According to ML-DFT (r2SCAN), the Al(Mo) alloy at 650 K has a free energy of segregation to grain boundaries of -0.34 eV.
According to ML-DFT (r2SCAN), the Cu(Fe) alloy at 850 K has a free energy of segregation to grain boundaries of -0.15 eV.